Machine-learning estimates, not calculations

* beta-Ga2O3, first-neighbour pair formed by the Si_Ga substitutional defect and F at an interstitial site: ML-predicted HSE06 binding energy of the pair in charge state +1 -0.04 eV
* cubic BN, S-on-N substitution and Fe substituting for B side by side: ML-predicted HSE06 binding energy (positive if they attract) (Fermi level at the valence band's top) -0.83 eV
* monoclinic HfO2 [P21/c], Si on Hf's site next to interstitial Co: ML-HSE06 fixed-charge binding energy for Si_Hf(-2) + Co_i(-1) → Si_Hf–Co_i(-3) 0.85 eV
* bulk 2H-WSe2, single Li atom replacing W paired with the N interstitial at nearest-neighbour distance: surrogate HSE06 reaction energy gain for Li_W(-1) + N_i(+1) → Li_W–N_i(0) 2.34 eV
* theta-Al2O3, complex of Y substituting for Al and the Zr-on-Al substitution at nearest-neighbour separation: ML-predicted HSE06 binding energy (positive if they attract) (Y_Al(0) + Zr_Al(-1) → Y_Al–Zr_Al(-1)) 0.52 eV
* Ga1 N1, fluorine replacing nitrogen paired with vanadium at an interstitial site: ML-predicted HSE06 binding energy (positive if they attract) (between neutral defects) 1.13 eV
* 4H-SiC, S in place of one C atom next to an extra, interstitial Li atom: ML-HSE06 neutral binding energy 1.13 eV
* cubic Y2O3 [Ia-3], Nb on Y's site next to interstitial H: ML-predicted HSE06 energy released by the reaction Nb_Y(0) + H_i(-1) → Nb_Y–H_i(-1) 0.13 eV
* InGaZnO4 [P2/m], nearest-neighbour configuration of substitutional Al on the Zn site and Ge at a site normally held by Ga, an ordered alloy: ML-predicted HSE06 binding energy (positive if they attract) (Al_Zn(+1) + Ge_Ga(+1) → Al_Zn–Ge_Ga(+2)) -0.36 eV
* cubic AlAs, substitutional W on the Al site next to Se occupying one As site: ML-estimated HSE06 complex binding energy for total charge +2 -0.07 eV
* zinc-blende InP [F-43m], Ga_P-C_i complex: ML-estimated HSE06 pair binding energy for a Fermi level at the valence band's top 0.53 eV
* diamond-cubic Ge, Sb at a site normally held by Ge immediately neighbouring Ga on the Ge sublattice: surrogate HSE06 fixed-charge binding energy (q = 0) 0.44 eV
* 3C-GaP, complex of Cu at a Ga site and substitutional Ti on the Ga sublattice: ML-HSE06 energy lowering upon pairing, Cu_Ga(-2) + Ti_Ga(0) → Cu_Ga–Ti_Ga(-2) 0.11 eV
* alpha-quartz SiO2, Si vacancy next to an extra, interstitial F atom: ML-predicted HSE06 binding energy when E_F lies at the valence band's top 2.89 eV
* CuAu-I ordered InGaAs2, Sr_In-Y_In pair, an ordered alloy: surrogate HSE06 stabilization energy of the pair in Sr_In(-1) + Y_In(0) → Sr_In–Y_In(-1) -0.06 eV
* monoclinic ZrO2, nearest-neighbor pair of P in place of one O atom and an In_Zr substitution: estimated HSE06 energy gain upon In_Zr(-1) + P_O(+7) → In_Zr–P_O(+6) 1.9 eV
* sphalerite (ZnS), Zr-on-Zn substitution immediately neighbouring a single W atom replacing Zn: surrogate HSE06 reaction energy gain for W_Zn(+1) + Zr_Zn(+2) → W_Zn–Zr_Zn(+3) -0.56 eV
* HfZrO4 [Pc], substitutional P on the Zr site next to a single As atom replacing O, an ordered alloy: estimated HSE06 fixed-charge binding energy (q = -2) 1.17 eV
* bixbyite In2O3, single Ba atom replacing In next to Sn substituting for In: ML-estimated HSE06 binding energy of the complex formed via Ba_In(-1) + Sn_In(+1) → Ba_In–Sn_In(0) 0.49 eV
* SiGe, ordered as zinc blende (the real alloy is random), Ca at a Ge site next to a Fe atom at an interstitial site: estimated HSE06 E_B (neutral) 1.18 eV
* beta-Si3N4, As atom occupying a Si site next to Zr in place of one Si atom: estimated HSE06 charge-conserving binding energy for As_Si(-1) + Zr_Si(0) → As_Si–Zr_Si(-1) 0.62 eV
* c-Si, extra Cl atom between lattice sites next to an interstitial Co atom: ML-estimated HSE06 binding energy when E_F lies at the conduction band's bottom 0.93 eV
* cubic BAs [F-43m], Be on B's site next to F on As's site: surrogate HSE06 fixed-charge binding energy (q = 0) 1.78 eV
* cuprite Cu2O, Mn_Cu-Zn_Cu complex: estimated HSE06 charge-conserving binding energy for Mn_Cu(0) + Zn_Cu(0) → Mn_Cu–Zn_Cu(0) 0.37 eV
* zinc-blende GaSb [F-43m], substitutional Ge on the Ga site as a nearest neighbour of a single W atom replacing Ga: ML-HSE06 binding energy (positive if they attract) (Ge_Ga(+1) + W_Ga(-1) → Ge_Ga–W_Ga(0)) 0.25 eV
* rutile (TiO2), Ge_Ti-S_O pair: estimated HSE06 energy released by the reaction Ge_Ti(0) + S_O(+6) → Ge_Ti–S_O(+6) 0.36 eV
* wurtzite AlN, 1NN complex of Mn substituting for Al with substitutional La on the Al site: ML-HSE06 binding energy (attraction positive) for La_Al(0) + Mn_Al(-1) → La_Al–Mn_Al(-1) 0.11 eV
* hafnon (HfSiO4), Ge_Hf-La_Hf complex: ML-predicted HSE06 fixed-charge binding energy for Ge_Hf(+1) + La_Hf(0) → Ge_Hf–La_Hf(+1) 0.43 eV
* zinc-blende GaAs [F-43m], W on Ga's site next to interstitial Co: surrogate HSE06 binding energy of the complex formed via W_Ga(+1) + Co_i(+1) → W_Ga–Co_i(+2) -0.1 eV
* hexagonal La2O3, B at a La site paired with an O atom at an interstitial site: estimated HSE06 binding energy with pair and constituents neutral 0.09 eV
* α-quartz GeO2, Na on Ge's site next to Sn on Ge's site: surrogate HSE06 pair binding energy (Na_Ge(+1) + Sn_Ge(0) → Na_Ge–Sn_Ge(+1)) 0.67 eV
* 2H-MoS2, Cl_S-Zr_Mo pair: estimated HSE06 pair binding energy for a Fermi level at the conduction band's bottom 0.72 eV